Predictions of a model fitted to DFT (not calculations):

Calculations on the (311) face of Y<sub>2</sub>(SeO<sub>4</sub>)<sub>3</sub> [Pbcn] with ML-RPBE yield a C adsorption energy (RPBE) of 4.2 eV. With ML-RPBE, we obtain for the (100) face of AlTiTaO<sub>6</sub> [Cmmm] a H adsorption energy (RPBE) of -0.3 eV.